Surrogate-model predictions for materials that may not exist

Calculations on scandium antimonide on a silicon(100) substrate with ML-r²SCAN with HSE06 band edges (remark: this method failed a lab check) yield an electron injection barrier of 0.22 eV.
With ML-hybrid DFT (HSE06), we obtain for F at the O position (F$_{\mathrm{O}}$) in leiteite (ZnAs$_{2}$O$_{4}$) (remark: further charges may be stable) a (+1/0) thermodynamic transition level above the valence band edge of 3.24 eV.
Calculations on AlInN$_{2}$(010) [Pmc2$_{1}$] [wurtzite (10-10)]/tungsten diselenide (0001) [P6$_{3}$/mmc] with ML-r²SCAN+rVV10 (remark: this method failed a lab check) yield a separation work of 0.50 J/m2.
Calculations on CoTiGeSi (space group No. 216) with ML-DFT (r2SCAN) yield a ΔE$_{f}$ of -0.31 eV atom⁻¹.